Ni2Ge on ZnO(10-10); ML-r2SCAN; interfacial energy γ 1.4 J/m²
Y2C/H-terminated diamond(001) interface; ML-r2SCAN; interfacial energy γ 1.2 J/m²